Properties predicted by machine learning for known or invented materials (not simulated directly):

Within ML-r2SCAN meta-GGA, CsO3Pa (space group #12) is found to have an effective mass of electrons of 22 m_0.